Predictions of a model fitted to DFT for possibly hypothetical materials (not first-principles results)

ML-r2SCAN run on Dy₂MgSi₂ in P4/mbm finished: electron-phonon resistivity at 300 K = 32.8 uOhm cm
ML-PBEsol + SOC run on ScNiSn in P-62m finished: electron-phonon resistivity at 300 K = 33.2 uOhm cm
ML-r2SCAN run on Ba₂Ir₁₃Rh₁₃ in Fm-3c finished: electron-phonon resistivity at 300 K = 45.1 uOhm cm
ML-r2SCAN run on Ti3Cr2Si3 in P-31c finished: electron-phonon resistivity at 300 K = 107 uOhm cm
ML-r2SCAN run on Zr₂PdS₂ in P6₃/mmc finished: electron-phonon resistivity at 300 K = 88 uOhm cm
ML-r2SCAN run on BaMn₂Si₂ in Pnma finished: electron-phonon resistivity at 300 K = 143 uOhm cm
ML-PBEsol run on Mn₂Ni₅ in C2/m finished: electron-phonon resistivity at 300 K = 14.5 uOhm cm
ML-r2SCAN run on Mn₂AlSi in Pmmm finished: electron-phonon resistivity at 300 K = 23.9 uOhm cm
ML-r2SCAN run on ZrCuSiP in P4/nmm finished: electron-phonon resistivity at 300 K = 16.2 uOhm cm
ML-r2SCAN run on SrDy2Cu6Pt3 in R3m finished: electron-phonon resistivity at 300 K = 24.3 uOhm cm
ML-PBEsol run on LaRh₂Sn₂ in P4/nmm finished: electron-phonon resistivity at 300 K = 56 uOhm cm
ML-PBEsol + SOC run on palladium diselenide in C2/m finished: electron-phonon resistivity at 300 K = 47 uOhm cm